Machine-learning estimates, not calculations

ML-r²SCAN+rVV10 run on La(001)–LaGaO3(010) (orthorhombic perovskite structure) interface (remark: this method failed a lab check: a work of adhesion's change between two substrates) finished: work of separation = 3.55 J/m²
ML-r²SCAN+rVV10 run on SrTl(100) on CoSn2(101) finished: work of separation = 1.58 J/m²
ML-r²SCAN+rVV10 run on CoAl(110) on Ta3N5(110) (pseudobrookite structure) (remark: this method failed its lab check) finished: work of separation = 1.91 J/m²
ML-r²SCAN+rVV10 run on TaB2(0001) on ZrGe(010) finished: work of separation = 3.89 J/m²
ML-r²SCAN+rVV10 run on Cr3Si(100) on LaZn5(0001) finished: work of separation = 3.62 J/m²
ML-r²SCAN+rVV10 run on AgScSe2(0001) on InGaO3(0001) finished: work of separation = 0.72 J/m²
ML-r²SCAN+rVV10 run on Ba2Nb5O9(001) on cubic C(100) (remark: this method failed a lab check: work of separation) finished: work of separation = 3.25 J/m²
ML-r²SCAN+rVV10 run on CoSi2(111) on PbSe(111) (remark: this method failed a lab check: work of separation) finished: work of separation = 0.79 J/m²